Machine-learning estimates, not calculations

hexagonal NiSb(0001) deposited on hexagonal YB$_{2}$(11$\bar{2}$0) / ML-r²SCAN+rVV10 / work of separation: 3.51 J/m²
hexagonal Sr(0001) deposited on orthorhombic Ga(001) / ML-r²SCAN+rVV10 / work of separation: 2.12 J/m²
P63/mmc ScTe(10-10) on P63/mcm Hf5Ge3(0001) / ML-r²SCAN+rVV10 / work of separation: 1.43 J/m²
orthorhombic PdGe(101) deposited on tetragonal CdSiAs$_{2}$(110) / ML-r²SCAN+rVV10 (remark: this method failed a lab check: work of separation) / work of separation: 1.44 J/m²
hexagonal Nb$_{2}$AlC(0001) deposited on cubic VIr$_{3}$(110) / ML-r²SCAN+rVV10 / work of separation: 6.34 J/m²
P63/mmc Ru(10-10) on Cmcm Zr3AlN(021) / ML-r²SCAN+rVV10 / work of separation: 5.22 J/m²
SrO(110)–Bi(0001) interface / ML-r²SCAN+rVV10 (remark: this method failed a lab check: a work of adhesion's change between two substrates) / work of separation: 0.62 J/m²
cubic InP(110) deposited on cubic Lu$_{2}$Ti$_{2}$O$_{7}$(110) / ML-r²SCAN+rVV10 / work of separation: 0.65 J/m²
Ni(001) on B-ended Mo2B(001) (CuAl2 structure) / ML-r²SCAN+rVV10 (remark: this method has passed no lab check, and failed one on pairs that react) / work of separation: 4.52 J/m²
hexagonal NdGa$_{2}$(0001) deposited on TiO$_{2}$(100) [P4$_{2}$/mnm] / ML-r²SCAN+rVV10 (remark: this method failed a lab check: work of separation) / work of separation: 1.97 J/m²
R-3m B13C2(0001) on Fm-3m Rh(111) / ML-r²SCAN+rVV10 / work of separation: 5.19 J/m²
trigonal ZrTe$_{2}$(0001) deposited on orthorhombic Fe$_{3}$Al$_{2}$Si$_{4}$(010) / ML-r²SCAN+rVV10 / work of separation: 1.05 J/m²
cubic Ag(100) deposited on tetragonal Mn$_{3}$Ga(001) / ML-r²SCAN+rVV10 / work of separation: 2.59 J/m²
orthorhombic Rb$_{2}$S$_{3}$(110) deposited on trigonal ZrSe$_{2}$(0001) / ML-r²SCAN+rVV10 / work of separation: 0.3 J/m²
cubic Ir$_{3}$Ge$_{7}$(100) deposited on cubic PbTiO$_{3}$(100) / ML-r²SCAN+rVV10 (remark: this method failed a lab check: work of separation) / work of separation: 1.05 J/m²
Fm-3m VN(100) on P6/mmm ThNi2(0001) / ML-r²SCAN+rVV10 / work of separation: 2.88 J/m²
tetragonal Nb$_{4}$N$_{5}$(100) deposited on cubic MgAg(100) / ML-r²SCAN+rVV10 / work of separation: 2.19 J/m²
R3m NiS(02-21) on P31c Ge3N4(10-10) / ML-r²SCAN+rVV10 (remark: this method failed a lab check: work of separation) / work of separation: 1.37 J/m²
hexagonal WB$_{2}$(10$\bar{1}$2) deposited on orthorhombic CaAg(001) / ML-r²SCAN+rVV10 / work of separation: 2.38 J/m²
Fm-3m LaMg3(111) on Fm-3m Na2Te(111) / ML-r²SCAN+rVV10 (remark: this method failed a lab check: work of separation) / work of separation: 0.85 J/m²
cubic Ca(111) deposited on trigonal Ti$_{3}$O(0001) / ML-r²SCAN+rVV10 / work of separation: 2.2 J/m²
cubic Pt(100) deposited on orthorhombic BaZnF$_{4}$(010) / ML-r²SCAN+rVV10 (remark: this method failed a lab check: work of separation) / work of separation: 0.52 J/m²
hexagonal Hf$_{3}$Al$_{3}$C$_{5}$(0001) deposited on hexagonal PrBr$_{3}$(10$\bar{1}$0) / ML-r²SCAN+rVV10 (remark: this method failed a lab check: work of separation) / work of separation: 0.73 J/m²
P4/mmm NbRu(101) on R-3m Sr3V2O8(01-12) / ML-r²SCAN+rVV10 (remark: this method failed a lab check: work of separation) / work of separation: 1.72 J/m²